Learned estimates of DFT results for known or invented materials

ML-r2SCAN+rVV10 with HSE06 band edges run on P-6m2 LiPd(10-11) on R-3m Ca2AsI(0001) (remark: this method failed a lab check) finished: n-type SBH = 0.94 eV
ML-r2SCAN+rVV10 with HSE06 band edges run on P63/mmc Cr2AlC(0001) on P63mc GaN(11-20) (remark: this method failed a lab check) finished: n-type SBH = 0.88 eV
ML-r2SCAN+rVV10 with HSE06 band edges run on cubic ScAl₃(100) on a cubic ZnS(100) substrate, lattice match 2 (remark: this method failed a lab check) finished: n-type SBH = 1.49 eV
ML-r2SCAN+rVV10 with HSE06 band edges run on L10 NbIr(101) on an orthorhombic Sb₂S₃(100) substrate (remark: this method failed a lab check) finished: n-type SBH = 0.84 eV
ML-r2SCAN+rVV10 with HSE06 band edges run on D03 Fe₃Si(111) on a perovskite SrBiO₃(101̄) substrate (remark: this method failed a lab check) finished: n-type SBH = -0.03 eV
ML-r2SCAN+rVV10 with HSE06 band edges run on tetragonal Hf₃Si₂(100) on a spinel MgSc₂S₄(110) substrate (remark: this method failed a lab check) finished: n-type SBH = 0.15 eV
ML-r2SCAN+rVV10 with HSE06 band edges run on tetragonal MoO₂(101) on a cubic ZnS(110) substrate (remark: this method failed a lab check) finished: n-type SBH = 1.31 eV
ML-r2SCAN+rVV10 with HSE06 band edges run on Fm-3m TiN(100) on P42/n Ag4GeO4(110) (remark: this method failed a lab check) finished: n-type SBH = 0.11 eV
ML-r2SCAN+rVV10 with HSE06 band edges run on monoclinic NbAs₂(201̄) on an orthorhombic BiAlO₃(100) substrate (remark: this method failed a lab check) finished: n-type SBH = 1.22 eV
ML-r2SCAN+rVV10 with HSE06 band edges run on cubic YP(100) on a cubic GaSb(100) substrate (remark: this method failed a lab check) finished: n-type SBH = 0.91 eV
ML-r2SCAN+rVV10 with HSE06 band edges run on cubic ZrN(100) on a cubic SrTiO₃(100) substrate, lattice match 3 (remark: this method failed a lab check) finished: n-type SBH = 0.10 eV
ML-r2SCAN+rVV10 with HSE06 band edges run on fcc Al(110) on a trigonal GeO₂(101̄0) substrate (remark: this method failed a lab check) finished: n-type SBH = 0.72 eV
ML-r2SCAN+rVV10 with HSE06 band edges run on tetragonal TiAl₃(112) on a PbFCl-type LaSF(001) substrate (remark: this method failed a lab check) finished: n-type SBH = -0.18 eV
ML-r2SCAN+rVV10 with HSE06 band edges run on I4/mcm CoSn2(101) on P-3m1 La2O2S(0001) (remark: this method failed a lab check) finished: n-type SBH = 1.68 eV
ML-r2SCAN+rVV10 with HSE06 band edges run on monoclinic Pt₅Se₄(001) on a monoclinic Al₂O₃(100) substrate (remark: this method failed a lab check) finished: n-type SBH = 3.88 eV
ML-r2SCAN+rVV10 with HSE06 band edges run on R-3c Ti2O3(0001) on Fm-3m PbF2(111), fit 3 (remark: this method failed a lab check) finished: n-type SBH = 1.15 eV